Rough figures, taken from calculations and perturbed at random

formula; system; method; remark; (0/-1) level measured from the valence band maximum [eV]
monoclinic HfO2; vacancy on the Hf site next to a H atom at an interstitial site; approximate HSE06; the host may rearrange around v_Hf–H_i(0); 1.67